These calculated values have been blurred a little, so none is exact

{"formula": "m-HfO2", "case": "substitutional carbon impurity at the oxygen site neighboring a substitutional fluorine impurity at the oxygen site (CO–FO)", "xc": "approximate DFT-HSE06", "binding energy (positive if they attract) (C_O(+1) + F_O(+1) → C_O–F_O(+2)) [eV]": 0.42}